Output of a DFT surrogate

monoclinic Ga4GeO8 (20-1)/tetragonal BaTiO3 (100) interface
functional: ML-r2SCAN+rVV10
remark: this method failed a lab check
interface separation energy: 0.79 J m⁻²

monoclinic Ag2MgSnTeSe3 (Cm), v_Ag^0, silver-rich environment
functional: ML-r2SCAN+rVV10
defect formation energy: 0.42 eV

Gd8Os8O27 (P-4m2), neutral O vacancy, O-rich
functional: ML-r²SCAN
defect formation energy: 3.79 eV

BaNiTeO6 (P312), (11-22) surface, from the bulk band edges
functional: ML-HSE06
VBM depth below vacuum: 7.53 eV

orthorhombic MgRh2Nb(031) (Pbam)
functional: ML-r²SCAN
work function Φ: 4.34 eV

orthorhombic ordered Ba0.5Ca0.5O (Pnma), N_O, growth conditions most conducive to defect formation
functional: ML-r2SCAN with HSE06 band edges
remark: further charges may be stable
ΔHf (EF = E_VBM + Eg/2): 1.26 eV

tetragonal Ca3Ni2Pd (P4/mmm)
functional: ML-r²SCAN
intraband plasma frequency: 3.75 eV

monolayer SnSe on ZrSiSe
functional: ML-r2SCAN+rVV10 with HSE06 band edges
remark: this method failed a lab check
electron Schottky barrier: 1.40 eV

amorphous SiO2/HfO2 with an oxide layer of 75% Y and 25% Be
functional: ML-r²SCAN
remark: a learned potential made the glass; this method failed a lab check; the HfO2 is largely crystalline
shift in threshold voltage: -0.304 V

Na2AcF5 (Cmcm), Y on Na's site
functional: an ML model of the study of a defect (r2SCAN, against HSE06's band edges, with one trapped carrier's self-interaction removed)
remark: further charges may be stable
defect formation energy at mid-gap under the most favorable growth conditions: -2.62 eV

Ba in Ag at 800 K
functional: ML-r²SCAN
free energy of grain boundary segregation: -1.30 eV

tetragonal PrSb2Ti2 (P4/nmm)
functional: ML-r²SCAN
compression modulus: 84 GPa

Fe83Zr7B10 amorphous alloy (at.%)
functional: ML-r²SCAN
remark: a learned potential made the glass
ΔE_form: 0.06 eV atom⁻¹

monoclinic Na3BP2 (P21/c), Mg_Na, growth conditions most conducive to defect formation
functional: ML-r2SCAN with HSE06 band edges
remark: further charges may be stable
ΔHf (EF = E_VBM + Eg/2): 1.01 eV

Ba2Ag12Al5 (R-3m)
functional: ML-r²SCAN
intraband plasma frequency: 3.64 eV

orthorhombic Ca2Cu2Te3 (Pnma)
functional: ML-r²SCAN
CBM effective mass: 0.54 m₀